Rough figures, taken from calculations and perturbed at random

According to approximate HSE06, a complex of Ca substituting for Al and Li replacing an Al atom in wurtzite AlN has a 0/-2 ionization level above the VBM of 2.24 eV. According to approximate HSE06, F on O's site next to a vacancy of Ga in β-Ga2O3 has a 0/-1 thermodynamic level (from VBM) of 1.34 eV. According to approximate HSE06, an Au atom occupying a Si site in silicon has a transition level above valence band (0/-1) of 0.45 eV. At the approximate HSE06 level, one Ca atom in place of a host Al atom next to the Si_Al substitutional defect in sapphire (Al2O3) shows a ε(+1/0) referenced to the valence band edge of 0.65 eV. At the approximate HSE06 level, C on O's site in hexagonal La2O3 (remark: the host may rearrange around C_O(+6); C_O(+6) may not be converged; the host may rearrange around C_O(+4)) shows a transition level above valence band (+6/+4) of 2.52 eV. According to approximate HSE06, a complex of Mn at a site normally held by Ga and Al on the Ga sublattice at nearest-neighbour separation in wurtzite GaN has a 0/-1 thermodynamic level (from VBM) of 1.54 eV. At the approximate HSE06 level, a nearest-neighbor pair of Hf at a Si site and Hf in place of one Si atom in β-Si3N4 (P63/m) (remark: some electrons of Hf_Si–Hf_Si(-3) may be the host's own) shows an energy of the -2/-3 transition above the valence band top of 6.15 eV. According to approximate HSE06, a Si vacancy in 4H-SiC (remark: v_Si can rearrange into a lower defect) has a -1/-2 level relative to the VBM of 2.24 eV.